crystal  method  electron barrier [eV]
scheelite-type CaWO4(001) covered by Sr(111)  ML-r2SCAN+rVV10 with HSE06 band edges  0.59